Learned estimates of DFT results for real and hypothetical materials

With ML-r2SCAN with hybrid band edges, we obtain for Er0.6La0.4O1.5 on GaN (remark: a learned potential made the glass; this method failed a lab check; 4f levels left out) a ΔEc (Er0.6La0.4O1.5 minus GaN) of 1.55 eV.
Calculations on Al0.8Tm0.2O1.5 on GaN with ML-r2SCAN with hybrid band edges (remark: a learned potential made the glass; this method failed a lab check; 4f levels left out) yield a ΔEc (Al0.8Tm0.2O1.5 minus GaN) of 2.33 eV.
With ML-r2SCAN with hybrid band edges, we obtain for TaN0.24O2.14 on 4H-SiC (remark: a learned potential made the glass; this method failed a lab check) a ΔEc (Ta1O2.14N0.24 minus 4H-SiC) of 0.13 eV.
With ML-r2SCAN with hybrid band edges, we obtain for amorphous Ge0.6Pr0.4O1.8 on monolayer WSe2 (remark: a learned potential made the glass; this method failed a lab check; 4f levels left out) a ΔEc (Ge0.6Pr0.4O1.8 minus WSe2) of 1.02 eV.
Calculations on Mg0.6Si0.4O1.02N0.25 on monolayer MoS2 with ML-r2SCAN with hybrid band edges (remark: a learned potential made the glass; this method failed a lab check) yield a ΔEc (Mg0.6Si0.4O1.02N0.25 minus MoS2) of 2.83 eV.
Calculations on Hf0.8Y0.2O1.63N0.18 on InGaAs2 with ML-r2SCAN with hybrid band edges (remark: a learned potential made the glass; this method failed a lab check) yield a ΔEc (Hf0.8Y0.2O1.63N0.18 minus InGaAs2) of 2.65 eV.
Calculations on Sc0.9Al0.1O1.09N0.27 on GaAs with ML-r2SCAN with hybrid band edges (remark: a learned potential made the glass; this method failed a lab check) yield a ΔEc (Sc0.9Al0.1O1.09N0.27 minus GaAs) of 1.67 eV.
Calculations on amorphous Hf0.7In0.3O1.85 on Si3Ge with ML-r2SCAN with hybrid band edges (remark: a learned potential made the glass; this method failed a lab check) yield a ΔEc (Hf0.7In0.3O1.85 minus Si3Ge) of 0.78 eV.
With ML-r2SCAN with hybrid band edges, we obtain for SiO2 on 4H-SiC (remark: a learned potential made the glass; this method failed a lab check) a ΔEc (SiO2 minus 4H-SiC) of 3.11 eV.
With ML-r2SCAN with hybrid band edges, we obtain for Si0.7La0.3O1.35N0.34 on GaN (remark: a learned potential made the glass; this method failed a lab check) a ΔEc (Si0.7La0.3O1.35N0.34 minus GaN) of 2.79 eV.
Calculations on B0.9Zn0.1O1.45 on 4H-SiC with ML-r2SCAN with hybrid band edges (remark: a learned potential made the glass; this method failed a lab check) yield a ΔEc (B0.9Zn0.1O1.45 minus 4H-SiC) of 2.88 eV.
Calculations on GaNdO3 on 4H-SiC with ML-r2SCAN with hybrid band edges (remark: a learned potential made the glass; this method failed a lab check; 4f levels left out) yield a ΔEc (GaNdO3 minus 4H-SiC) of -0.14 eV.